Q: What does ML-r²SCAN+rVV10 give for C$_7$H$_9$N$_3$O$_2$ (space group P-1, no. 2)?
A: The hole density of states mass is 8.1 m_e.

Q: What does ML-r²SCAN+rVV10 give for FrI2F (space group P4/mmm, no. 123)?
A: The hole density of states mass is 3.43 m_e.

Q: What does ML-r2SCAN give for Al$_6$NpTe$_{12}$ (space group R-3, no. 148)?
A: The hole density of states mass is 3.06 m_e.

Task: estimate the ML-r2SCAN result for TlV3O6(SO3)2 (space group P42/mmc).
Answer: hole density of states mass 8.3 m_e

Q: What does ML-r2SCAN give for ZrCe2O6 (space group Cm)?
A: The hole density of states mass is 5.2 m_e.

Task: estimate the ML-r2SCAN result for Na$_2$TaO$_3$Cl (space group I4mm, no. 107).
Answer: hole density of states mass 4.3 m_e

Q: What does ML-r²SCAN+rVV10 give for ScLiP2Se6 (space group P-31c)?
A: The hole density of states mass is 4.4 m_e.

Task: estimate the ML-r²SCAN+rVV10 result for K2Sr2AsP (space group P4mm).
Answer: hole density of states mass 4.5 m_e

Q: What does ML-r²SCAN+rVV10 give for ordered Cs$_{0.5}$Rb$_{1.5}$LaYSe$_4$ (space group P-1, no. 2)?
A: The hole density of states mass is 2.23 m_e.

Task: estimate the ML-r2SCAN result for Al1 In1 K1 O6 Sb1 (space group No. 12).
Answer: hole density of states mass 8.3 m_e

Task: estimate the ML-r²SCAN+rVV10 result for C$_6$H$_9$BrSr$_2$O$_2$ (space group C2/c, no. 15).
Answer: hole density of states mass 8.2 m_e

Q: What does ML-r2SCAN give for Ba$_2$LuNpO$_6$ (space group Fm-3m, no. 225)?
A: The hole density of states mass is 7.9 m_e.

Q: What does ML-r²SCAN+rVV10 give for Cs$_3$TaO$_4$ (space group Pnma, no. 62)?
A: The hole density of states mass is 11.7 m_e.

Q: What does ML-r2SCAN give for KTi2SbO6 (space group Pmm2)?
A: The hole density of states mass is 4.3 m_e.

Task: estimate the ML-r²SCAN+rVV10 result for CaGd$_6$Te$_{10}$ (space group C2, no. 5).
Answer: hole density of states mass 0.70 m_e

Task: estimate the ML-r2SCAN result for potassium metaantimonate (KSbO$_3$) (space group R-3, no. 148).
Answer: hole density of states mass 22.3 m_e

Task: estimate the ML-r²SCAN+U result for RbCaMnO$_4$ (space group Cmcm, no. 63).
Answer: hole density of states mass 6.4 m_e

Q: What does ML-r²SCAN+rVV10 give for C$_{12}$H$_9$BrFNO$_3$ (space group P-1, no. 2)?
A: The hole density of states mass is 8.4 m_e.

Q: What does ML-r2SCAN give for calcium pyrovanadate (Ca$_2$V$_2$O$_7$) (space group P2$_1$, no. 4)?
A: The hole density of states mass is 10.3 m_e.

Task: estimate the ML-r2SCAN result for Hf$_{10}$Ge$_9$TeO$_{40}$ (space group C2, no. 5).
Answer: hole density of states mass 8.6 m_e

Task: estimate the ML-r²SCAN+rVV10 result for Ba5La2SiTe6 (space group P21).
Answer: hole density of states mass 2.99 m_e

Q: What does ML-r2SCAN give for Ba$_2$LaPaO$_6$ (space group C2/m, no. 12)?
A: The hole density of states mass is 4.3 m_e.

Task: estimate the ML-r2SCAN result for Ac6OsO12 (space group R-3).
Answer: hole density of states mass 8.4 m_e

Task: estimate the ML-r2SCAN result for Sr$_3$Hf$_5$Mg$_2$N$_{10}$ (space group I2$_1$3, no. 199).
Answer: hole density of states mass 1.49 m_e

Q: What does ML-r²SCAN+rVV10 give for Rb3Al2P3 (space group P21/m)?
A: The hole density of states mass is 2.83 m_e.

Q: What does ML-r2SCAN give for CsHS$_2$O$_7$ (space group P2$_1$/c, no. 14)?
A: The hole density of states mass is 19.6 m_e.

Task: estimate the ML-r²SCAN+rVV10 result for Fr$_2$KScBr$_6$ (space group Fm-3m, no. 225).
Answer: hole density of states mass 9.7 m_e

Task: estimate the ML-r2SCAN result for BaAgLaF6 (space group P-31c).
Answer: hole density of states mass 30.7 m_e

Task: estimate the ML-r2SCAN result for RhSb(Nb$_2$O$_7$)$_2$ (space group Pna2$_1$, no. 33).
Answer: hole density of states mass 8.1 m_e

Q: What does ML-r²SCAN+U give for Ca$_2$CoRuO$_6$ (space group P2$_1$/c, no. 14)?
A: The hole density of states mass is 4.4 m_e.

Task: estimate the ML-r2SCAN result for CsPb$_2$(AsO$_4$)$_3$ (space group R-3c, no. 167).
Answer: hole density of states mass 7.2 m_e

Task: estimate the ML-r²SCAN+rVV10 result for CsMgSbCl6 (space group P312).
Answer: hole density of states mass 15.1 m_e